Estimates from a network trained on simulations for real and hypothetical materials:

Ba in Ag at 850 K; ML-r²SCAN; free energy change per solute atom on segregation from the bulk to grain boundaries -1.30 eV
Hf in Cu at 900 K; ML-r²SCAN; free energy change per solute atom on segregation from the bulk to grain boundaries -0.82 eV
Au in Cu at 550 K; ML-r²SCAN; free energy change per solute atom on segregation from the bulk to grain boundaries -0.33 eV
Ta alloyed with Pd (T = 550 K); ML-r²SCAN; free energy change per solute atom on segregation from the bulk to grain boundaries -0.54 eV
Mo alloyed with Rh (T = 750 K); ML-r²SCAN; free energy change per solute atom on segregation from the bulk to grain boundaries -1.23 eV
Cu alloyed with Bi (T = 850 K); ML-r²SCAN; free energy change per solute atom on segregation from the bulk to grain boundaries -1.01 eV
K in Co at 700 K; ML-r²SCAN; free energy change per solute atom on segregation from the bulk to grain boundaries -1.86 eV
Ta alloyed with N (T = 700 K); ML-r²SCAN; free energy change per solute atom on segregation from the bulk to grain boundaries -1.27 eV
Cu alloyed with I (T = 400 K); ML-r²SCAN; free energy change per solute atom on segregation from the bulk to grain boundaries -1.32 eV
Ru alloyed with P (T = 650 K); ML-r²SCAN; free energy change per solute atom on segregation from the bulk to grain boundaries -1.41 eV
Y in Cu at 650 K; ML-r²SCAN; free energy change per solute atom on segregation from the bulk to grain boundaries -1.43 eV
Ti alloyed with S (T = 800 K); ML-r²SCAN; free energy change per solute atom on segregation from the bulk to grain boundaries -0.48 eV
Ti in Ru at 450 K; ML-r²SCAN; free energy change per solute atom on segregation from the bulk to grain boundaries -0.28 eV
Al alloyed with Sc (T = 650 K); ML-r²SCAN; free energy change per solute atom on segregation from the bulk to grain boundaries -0.37 eV
Co alloyed with F (T = 400 K); ML-r²SCAN; free energy change per solute atom on segregation from the bulk to grain boundaries -1.32 eV
Cu alloyed with Br (T = 500 K); ML-r²SCAN; free energy change per solute atom on segregation from the bulk to grain boundaries -1.15 eV
Ru solute in hcp Co at 700 K; ML-r²SCAN; free energy change per solute atom on segregation from the bulk to grain boundaries -0.20 eV
Cl in Al at 700 K; ML-r²SCAN; free energy change per solute atom on segregation from the bulk to grain boundaries -1.40 eV
Mo alloyed with F (T = 900 K); ML-r²SCAN; free energy change per solute atom on segregation from the bulk to grain boundaries -2.62 eV
Li in Ag at 650 K; ML-r²SCAN; free energy change per solute atom on segregation from the bulk to grain boundaries -0.09 eV
Pd alloyed with Hf (T = 550 K); ML-r²SCAN; free energy change per solute atom on segregation from the bulk to grain boundaries -0.02 eV
Cu alloyed with O (T = 750 K); ML-r²SCAN; free energy change per solute atom on segregation from the bulk to grain boundaries -0.81 eV
Au alloyed with Ti (T = 600 K); ML-r²SCAN; free energy change per solute atom on segregation from the bulk to grain boundaries -0.13 eV
Al alloyed with Pd (T = 900 K); ML-r²SCAN; free energy change per solute atom on segregation from the bulk to grain boundaries -0.36 eV